Estimates for ideal, clean interfaces

surrogate r2SCAN+rVV10 run on cubic TaN(100)/cubic TbN(100) (remark: this method failed a lab check: work of separation) finished: work of separation = 2.15 J/m²
surrogate r2SCAN+rVV10 run on Au(001) in contact with BaO(110) (remark: this method failed a lab check: a work of adhesion's change between two substrates) finished: work of separation = 1.04 J/m²
surrogate r2SCAN+rVV10 run on cubic MgAu(110)/hexagonal Hf₅Ge₃(101̄0) finished: work of separation = 2.98 J/m²
surrogate r2SCAN+rVV10 run on hexagonal TiSe(101̄0)/cubic Ta₃Al₂C(110) finished: work of separation = 2.43 J/m²
surrogate r2SCAN+rVV10 run on cubic Cu(111)/rhombohedral Ni₃S₂(011̄2) finished: work of separation = 2.37 J/m²
surrogate r2SCAN+rVV10 run on cubic TaN(100)/cubic BaNbO₃(100) finished: work of separation = 1.69 J/m²
surrogate r2SCAN+rVV10 run on trigonal Ag₂F(011̄1)/monoclinic Ir₄Si₅(001) finished: work of separation = 2.45 J/m²
surrogate r2SCAN+rVV10 run on AgMg(110) in contact with ZnF₂(100) (remark: this method has passed no lab check, and failed one on pairs that react) finished: work of separation = 1.13 J/m²
surrogate r2SCAN+rVV10 run on cubic HoTl(100)/rhombohedral Ti₂O₃(011̄2) finished: work of separation = 2.8 J/m²
surrogate r2SCAN+rVV10 run on hexagonal Sr(0001)/trigonal Ac₂O₃(011̄1) (remark: this method failed a lab check: work of separation) finished: work of separation = 0.77 J/m²
surrogate r2SCAN+rVV10 run on hexagonal YSF(101̄0)/tetragonal PrOI(001) finished: work of separation = 0.18 J/m²
surrogate r2SCAN+rVV10 run on Im-3m Cs(110) on P-3m1 Co2AlSi2(0001) finished: work of separation = 1.09 J/m²
surrogate r2SCAN+rVV10 run on hexagonal Ti₂AlC(0001)/cubic TbMg(111) finished: work of separation = 2.8 J/m²
surrogate r2SCAN+rVV10 run on Nb(110) in contact with NbC(001) (remark: this method has passed no lab check, and failed one on pairs that react) finished: work of separation = 3.65 J/m²
surrogate r2SCAN+rVV10 run on orthorhombic KNbO₃(010)/cubic RbF(100) finished: work of separation = 0.32 J/m²
surrogate r2SCAN+rVV10 run on cubic CoSb₃(110)/rhombohedral RbNdS₂(101̄4) finished: work of separation = 0.74 J/m²
surrogate r2SCAN+rVV10 run on Pt3Sn(111) on SnO2(101) (rutile structure) (remark: this method failed a lab check: a work of adhesion's change between two substrates) finished: work of separation = 2 J/m²
surrogate r2SCAN+rVV10 run on cubic Pd(110)/orthorhombic K₂PtS₂(001) (remark: this method failed a lab check: work of separation) finished: work of separation = 0.72 J/m²
surrogate r2SCAN+rVV10 run on monoclinic MoTe₂(001)/tetragonal Sn(110) finished: work of separation = 0.45 J/m²
surrogate r2SCAN+rVV10 run on cubic YSb(100)/cubic LiGa(111) finished: work of separation = 0.74 J/m²
surrogate r2SCAN+rVV10 run on cubic K₂SnCl₆(100)/cubic Cs₂SnCl₆(100) finished: work of separation = 0.23 J/m²
surrogate r2SCAN+rVV10 run on TiSi₂(021) [Cmcm]/orthorhombic GdGaO₃(100) (remark: this method failed a lab check: work of separation) finished: work of separation = 1.45 J/m²
surrogate r2SCAN+rVV10 run on cubic Sc₃InN(110)/cubic LaRh₂(110) finished: work of separation = 3.06 J/m²
surrogate r2SCAN+rVV10 run on cubic RuS₂(100)/cubic NaCl(100) finished: work of separation = 0.57 J/m²